Values estimated by a neural network for known or invented materials.

With ML-r²SCAN+rVV10, we obtain for monoclinic Al2Ag2Te3S (#5) (temp. 300 K) a frequency at 50% cumulative lattice thermal conductivity of 23.5 cm⁻¹.
Calculations on orthorhombic VP2Se7 (#43) (temp. 300 K) with ML-r²SCAN+U yield a frequency at 50% cumulative lattice thermal conductivity of 23.3 cm⁻¹.
With ML-r²SCAN+rVV10, we obtain for trigonal Tl3Al4KSe8 (#156) (temp. 300 K) a frequency at 50% cumulative lattice thermal conductivity of 53.6 cm⁻¹.
With ML-r²SCAN+rVV10, we obtain for monoclinic Ga2Ag2Te3Se (#5) (temp. 300 K) a frequency at 50% cumulative lattice thermal conductivity of 24.9 cm⁻¹.
With ML-r²SCAN, we obtain for hexagonal MnRaS3 (#194) (temp. 300 K) a frequency at 50% cumulative lattice thermal conductivity of 62.2 cm⁻¹.
Calculations on KNaBi2S4 (R3m) (at 300 K) with ML-r²SCAN+rVV10 yield a frequency at 50% cumulative lattice thermal conductivity of 40.0 cm⁻¹.
With ML-r²SCAN, we obtain for monoclinic AlErGd2O6 (#12) (temp. 300 K) a frequency at 50% cumulative lattice thermal conductivity of 56.3 cm⁻¹.
Calculations on rhombohedral In2NiGeO6 (#146) (temp. 300 K) with ML-r²SCAN+U yield a frequency at 50% cumulative lattice thermal conductivity of 63.5 cm⁻¹.
Calculations on tetragonal Zn2Rb2O3 (#96) (temp. 300 K) with ML-r²SCAN yield a frequency at 50% cumulative lattice thermal conductivity of 39.3 cm⁻¹.
With ML-r²SCAN, we obtain for Cu2Zr7O16 (R-3) (at 300 K) a frequency at 50% cumulative lattice thermal conductivity of 65.0 cm⁻¹.
With ML-r²SCAN+rVV10, we obtain for CrSbTe3 (R-3) (at 300 K) a frequency at 50% cumulative lattice thermal conductivity of 30.6 cm⁻¹.
With ML-r²SCAN+U, we obtain for tetragonal MoInCrO6 (#102) (temp. 300 K) a frequency at 50% cumulative lattice thermal conductivity of 72.7 cm⁻¹.
With ML-r²SCAN, we obtain for Bi6CuSi2S14 (P3) (at 300 K) a frequency at 50% cumulative lattice thermal conductivity of 24.1 cm⁻¹.
Calculations on Ba2Eu4H9I3 (P21) (at 300 K) with ML-r²SCAN yield a frequency at 50% cumulative lattice thermal conductivity of 33.3 cm⁻¹.
With ML-r²SCAN+U, we obtain for orthorhombic UNaS3 (#62) (temp. 300 K) a frequency at 50% cumulative lattice thermal conductivity of 34.3 cm⁻¹.
Calculations on monoclinic CuCaSe2O6 (#12) (temp. 300 K) with ML-r²SCAN yield a frequency at 50% cumulative lattice thermal conductivity of 55.3 cm⁻¹.